Estimates for ideal, clean interfaces

{"formula": "tetragonal NbP(001)/cubic SrTl(100) interface", "xc": "ML-predicted r²SCAN+rVV10", "work of separation [J/m²]": 2.59}
{"formula": "cubic PdCu3(111)/tetragonal ZrH2(101) interface", "xc": "ML-predicted r²SCAN+rVV10", "work of separation [J/m²]": 2.66}
{"formula": "orthorhombic YSi(001)/tetragonal Co2B(110) interface", "xc": "ML-predicted r²SCAN+rVV10", "work of separation [J/m²]": 3.46}
{"formula": "Y(0001) on top of Ti-terminated PbTiO3(100) (tetragonal perovskite structure)", "xc": "ML-predicted r²SCAN+rVV10", "remark": "this method failed a lab check: a work of adhesion's change between two substrates", "work of separation [J/m²]": 2.92}